{"compound": "SiAlOxNy glass (Si:Al = 86:14, O:N = 81:19)", "method": "ML-r²SCAN+rVV10", "remark": "a learned potential made the glass", "mass density (ρ) [g/cm³]": 2.5}
{"compound": "46.3HfO2–40.7SiO2–13Ta2O5 glass (mol%)", "method": "ML-r²SCAN+rVV10", "remark": "a learned potential made the glass", "mass density (ρ) [g/cm³]": 6.2}
{"compound": "61ZrO2-32SiO2-7TiO2 glass (mol%)", "method": "ML-r²SCAN+rVV10", "remark": "a learned potential made the glass", "mass density (ρ) [g/cm³]": 4.3}
{"compound": "non-crystalline Cu83Ta9Fe8", "method": "ML-r²SCAN", "remark": "a learned potential made the glass", "mass density (ρ) [g/cm³]": 9.9}
{"compound": "amorphous Ir67La23Si10 oxide", "method": "ML-r²SCAN+rVV10", "remark": "a learned potential made the glass", "mass density (ρ) [g/cm³]": 7.5}
{"compound": "amorphous Sn42In39La19 oxide", "method": "ML-r²SCAN+rVV10", "remark": "a learned potential made the glass", "mass density (ρ) [g/cm³]": 6.6}
{"compound": "amorphous Hf52C48 oxide", "method": "ML-r²SCAN+rVV10", "remark": "a learned potential made the glass", "mass density (ρ) [g/cm³]": 6.4}
{"compound": "W54N31P15 glass", "method": "ML-r²SCAN", "remark": "a learned potential made the glass", "mass density (ρ) [g/cm³]": 13.6}
{"compound": "Ge40Al60 glass", "method": "ML-r²SCAN+rVV10", "remark": "a learned potential made the glass", "mass density (ρ) [g/cm³]": 4.1}
{"compound": "non-crystalline W44Ca24Ta32", "method": "ML-r²SCAN", "remark": "a learned potential made the glass", "mass density (ρ) [g/cm³]": 10.9}
{"compound": "63.9Ta2O5–24.6HfO2–11.5SiO2 glass (mol%)", "method": "ML-r²SCAN+rVV10", "remark": "a learned potential made the glass", "mass density (ρ) [g/cm³]": 7.4}
{"compound": "Al0.74Si0.17B0.09O1.057N0.352 glass", "method": "ML-r²SCAN+rVV10", "remark": "a learned potential made the glass", "mass density (ρ) [g/cm³]": 3.0}
{"compound": "73SnO2–20ZnO–7GeO2 glass (mol%)", "method": "ML-r²SCAN+rVV10", "remark": "a learned potential made the glass", "mass density (ρ) [g/cm³]": 6.3}
{"compound": "amorphous Ag46Sr28Al21Ga5 oxide", "method": "ML-r²SCAN+rVV10", "remark": "a learned potential made the glass", "mass density (ρ) [g/cm³]": 5.5}
{"compound": "43.4Ta2O5–52.9WO3–3.7La2O3 glass (mol%)", "method": "ML-r²SCAN+rVV10", "remark": "a learned potential made the glass", "mass density (ρ) [g/cm³]": 6.5}
{"compound": "92.5SiO2–7.5Nb2O5 glass (mol%)", "method": "ML-r²SCAN+rVV10", "remark": "a learned potential made the glass", "mass density (ρ) [g/cm³]": 2.5}